Rough figures, taken from calculations and perturbed at random.

For the (7+/5+) defect level below the bottom of the conduction band of the carbon–tantalum complex (C_O–Ta_Hf) in monoclinic HfO2 (remark: C_O–Ta_Hf(+7) may not be converged; the host may rearrange around C_O–Ta_Hf(+5); C_O–Ta_Hf(+5) may not be converged), approximate DFT-HSE06 yields about 4.21 eV.
Q: What is the approximate DFT-HSE06 (2−/3−) defect level above the top of the valence band for the phosphorus–vacancy complex (P_Te–V_Zn) in ZnTe (remark: P_Te–v_Zn can rearrange into a lower defect)? A: 1.81 eV.
When Be_i migration in tetragonal SnO (q=+2) is treated with approximate DFT-r2SCAN, the three-dimensional diffusion barrier (upper limit) is about 2.31 eV.
In the case of interstitial F at the Ge/Si(001) interface (1.69×10¹⁴ cm⁻²), the segregation energy from bulk Si from approximate DFT-HSE06 is -0.08 eV.
The value we adopt for the approximate DFT-r2SCAN most negative segregation energy of Rh in Ag at 900 K is -0.29 eV.
This section concerns Na_i migration in monoclinic ZrO2 (q=+1), whose three-dimensional diffusion barrier (upper limit) in approximate DFT-r2SCAN is about 2.62 eV.
This section concerns In_Si at the a-Ti0.33Si0.67/Si contact (plane 3, site 4, 4 Si neighbours, sample 2), whose ΔE_seg (bulk reference) in approximate HSE06 (Ansatz, unrelaxed, k points: 2, spin orbit: False) is about -1.18 eV.
What does approximate DFT-r2SCAN give for the segregation energy from bulk Ge of S_Ge or S_Si at the Ge/Si(110) interface (0.8×10¹⁴ cm⁻²)? about 0.1 eV.
We consider the phosphorus–vacancy complex (P_Ge–V_O) in alpha-quartz GeO2 (remark: P_Ge–v_O(0) is lower with its parts further apart), for which the approximate DFT-HSE06 (0/−) defect level below the bottom of the conduction band is 0.2 eV.
Within approximate DFT-r2SCAN, the ΔG_seg at grain boundaries for Br solute in Co at 550 K comes to -1.37 eV.
The approximate DFT-r2SCAN prediction for the energy of segregation to the interface from within GaN of Cd substituting for Al or Ga at the AlN/GaN(0001) interface (2.85×10¹⁴ cm⁻²) is -0.1 eV.
For the CBO (Zn0.4375Cd0.0625Mg0.5Te relative to Hg0.375Cd0.625Se0.5625Te0.4375) for the Hg0.375Cd0.625Se0.5625Te0.4375/Zn0.4375Cd0.0625Mg0.5Te heterojunction, coherently strained to (001)-oriented CdTe, the approximate HSE06 + SOC value is 1.39 eV.
For the In0.125Al0.125Ga0.75N/AlxGa1−xN (x = 0.0625) heterojunction, coherently strained to (0001)-oriented Al0.0625Ga0.9375N, the CBO (Al0.0625Ga0.9375N relative to In0.125Al0.125Ga0.75N) at the approximate HSE06 + SOC level of theory is 0.3 eV.
In approximate DFT-r2SCAN, the relative energy when substituting for Ge in the first Ge atomic layer (main interface site = 0) associated with Sb_Ge or Sb_Si at the Ge/Si(110) interface (1.59×10¹⁴ cm⁻²) is 0.0 eV.
